A fitted model's guesses for possibly hypothetical materials (not simulated directly):

We ran ML-G0W0 with spin-orbit coupling on rhombohedral K2TaNbO6 (space group R3m, rhombohedral) and found that its estimated band gap is 3.92 eV.
When a-Si28.6Al5.3Ti3.8O41.8N20.6 is calculated with ML-DFT-r2SCAN (remark: a learned potential made the glass), the estimated band gap including tail states is 2.08 eV.
When trigonal Ca8Bi5Te (space group P3m1, trigonal) is calculated with ML-r2SCAN+rVV10, the ωp is 1.51 eV.
We ran ML-DFT-r2SCAN on a pair of Ge_Sr and Sr_Ge antisite defects in orthorhombic Sr2GeS4 (space group Pna21, orthorhombic) (charge: 0) and found that its antisite pair formation energy (nearby sites) is 3.32 eV.
We ran ML-r2SCAN+rVV10 on a (010)-oriented surface of orthorhombic La3As2Se (space group Fmm2, orthorhombic) and found that its E_vac − EF is 2.79 eV.
When amorphous Si68La17Y9Ti6 oxide is calculated with ML-DFT-HSE06 (remark: a learned potential made the glass), the estimated band gap including tail states is 5.15 eV.
When K2NaScCl6 (space group P21/c) is calculated with ML-r2SCAN+rVV10, the conduction-band effective mass is 13.8 m0.
We ran ML-r2SCAN+rVV10 on Co(0001) deposited on TiO2-ended SrTiO3(001) (remark: this method failed a lab check) and found that its reversible work per unit area to separate the interface into two free surfaces is 1.51 J/m2.
We ran ML-DFT-r2SCAN on amorphous Si54Mg37Y9 oxynitride with 25% N (remark: a learned potential made the glass) and found that its formation energy is -2.51 eV/atom.
When I4/mmm Ba3In2O6(001) on Cmc21 Zn2AsN3(100) is calculated with ML-r2SCAN+rVV10 with HSE06 band edges, the valence band discontinuity ΔEv (positive if higher in Ba3In2O6) is -0.77 eV.
When amorphous germanium-phosphorus-tellurium (42 at.% Ge, 19 at.% P and 39 at.% Te) is calculated with ML-r2SCAN+rVV10 (remark: a learned potential made the glass), the Young modulus is 33.0 GPa.
We ran ML-r2SCAN+rVV10 on monoclinic Eu4SnGePd2 (space group P2/m, monoclinic) and found that its estimated band gap is 0.00 eV.